Machine-learning estimates for possibly hypothetical materials.

With ML-r2SCAN, we obtain for tetragonal Zn₂PtIr₂MgLa₃ (P4/mmm) an abs. cross section per particle volume (small sphere in water, 400–700 nm) of 15.9 μm²/μm³.
With ML-r2SCAN, we obtain for monoclinic Ag₄Ga intermetallic (P2₁/m) an abs. cross section per particle volume (small sphere in water, 400–700 nm) of 19.4 μm²/μm³.
Calculations on Nd3HfP5 (P63/mcm) with ML-r2SCAN yield an abs. cross section per particle volume (small sphere in water, 400–700 nm) of 12.1 μm²/μm³.
With ML-r2SCAN, we obtain for Y5Pt2Ge2 (Cmce) an abs. cross section per particle volume (small sphere in water, 400–700 nm) of 18.7 μm²/μm³.
With ML-r2SCAN, we obtain for SrMgAu2In (I-4m2) an abs. cross section per particle volume (small sphere in water, 400–700 nm) of 30.7 μm²/μm³.
Calculations on trigonal TiZrHf₆Ge₂P₂ (P-3m1) with ML-r2SCAN yield an abs. cross section per particle volume (small sphere in water, 400–700 nm) of 14.4 μm²/μm³.
Calculations on trigonal strontium copper phosphide Sr₃Cu₄P₄ (P-3m1) with ML-r2SCAN yield an abs. cross section per particle volume (small sphere in water, 400–700 nm) of 13.8 μm²/μm³.
Calculations on Ca3Tm3ZnAgPt6 (R3m) with ML-r2SCAN yield an abs. cross section per particle volume (small sphere in water, 400–700 nm) of 23.4 μm²/μm³.
Calculations on monoclinic Sc₆SiHf₂Se₃ (P2₁/m) with ML-r2SCAN yield an abs. cross section per particle volume (small sphere in water, 400–700 nm) of 18.6 μm²/μm³.
Calculations on tetragonal Pd₂Bi intermetallic (I4/mmm) with ML-r2SCAN yield an abs. cross section per particle volume (small sphere in water, 400–700 nm) of 18.6 μm²/μm³.
Calculations on hexagonal Fe₅Pd₂Pt₂Au intermetallic (P6₃/mcm) with ML-r2SCAN yield an abs. cross section per particle volume (small sphere in water, 400–700 nm) of 14.3 μm²/μm³.
Calculations on Ta2Nb10InSn3 (Pmmm) with ML-r2SCAN yield an abs. cross section per particle volume (small sphere in water, 400–700 nm) of 11.4 μm²/μm³.